Provenance: each value below was estimated by a machine-learned model emulating the named method, and none was calculated or measured. Some random noise has been added.

What does ML-HSE06 give for the association energy for neutral defects (> 0 is attractive) of C at an interstitial site adjacent to substitutional As on the Ti site in rutile (titanium dioxide)? 2.0 eV.
The short answer is that the ML-r2SCAN relaxed work of adhesion for NbC (110) covered first with B at 0.61 monolayer coverage and then with Cu (001) (remark: not checked against measurements) is 2.3 J/m2.
The ML-HSE06 number for the full dissociation energy (cost of separating the cluster into a vacancy and individual dopants, all neutral) of the TeMg3V complex in diamond-cubic Ge is 5.6 eV.
ML-r2SCAN puts the dopant segregation energy (positive if the dopant prefers the semiconductor interior to every interface site) for substitutional S on the Si site located at the Si (110)/RuO2 boundary (remark: an idealized interface) at -2.3 eV.
ML-HSE06 incremental binding energy (separate cluster and interstitial minus the combined complex, all neutral) for the defect in diamond-cubic Ge (Fd-3m) made by adding one Ta atom in an interstitial position to a monovacancy with three In substituted in its first shell: 2.26 eV.
If you need the pair binding energy (positive means attraction) for neutral defects for the Sc_i–O_N center in BN (F-43m), ML-HSE06 gives 2.7 eV.
In the case of As replacing O paired with a F interstitial defect in bromellite (BeO), the binding energy of the complex (neutral pair from neutral constituents, positive = bound) from ML-HSE06 is 3.8 eV.
[ML-r2SCAN] The film-substrate work of separation (including relaxation, with the impurity remaining on the surface where it is more stable) for the Sn (100)/C-terminated WC (0001) stack with O at a dose of 9.1e14 cm^-2 between the layers (remark: not checked against measurements) is about 1.45 J/m2.
The table lists the ML-HSE06 binding energy (positive if they attract) (between neutral defects) for an As–Fe defect pair (As<sub>Ge</sub>–Fe<sub>Ge</sub>) in germanium as about 1.7 eV.
For a single Ru interstitial bound to a complex of one vacancy and one N on adjoining lattice sites in diamond-cubic Ge (Fd-3m) (remark: all defects neutral), the binding energy of the added interstitial expected from ML-HSE06 is 3.6 eV.
For a vacancy of O next to vanadium on Al's site in α-Al2O3 (R-3c), ML-HSE06 gives the pairing energy for neutral pair from neutral constituents (energy cost of separating the pair) as 1.4 eV.
Going by ML-HSE06, the defect binding energy (pair and separate parts all uncharged, positive means bound) for 1L-MoSe2 with Nb on the Mo sublattice sitting right next to the Si-on-Se substitution should be 0.31 eV.
Using ML-r2SCAN, we find that the work of separation (relaxed separated slabs minus the joined interface, per unit area, with the impurity on its preferred side) for VB (101) covered first with H at a coverage of 1/3 ML and then with Pd (001) (remark: not checked against measurements) is about 3.3 J/m2.
ML-r2SCAN energy of segregation (dopant at the optimal interface site minus dopant in the semiconductor) for an interstitial Nb atom at the boundary between Si (110) and a film of ScGa3 (relaxed from COD 1523115) (remark: an idealized interface): about -1.95 eV.
The short answer is that the ML-r2SCAN best-site segregation energy for interstitial Pt at the junction of Cd and Si (110) (remark: an idealized interface) is about -1.8 eV.
The ML-r2SCAN functional places the bulk-to-interface transfer energy (dopant energy at the best interface site minus that in the semiconductor) for a substitutional In atom at the boundary between Ge (100) and a film of a-Al0.8Y0.2O1.5 (remark: an idealized interface; a learned potential made the glass) at -0.76 eV.
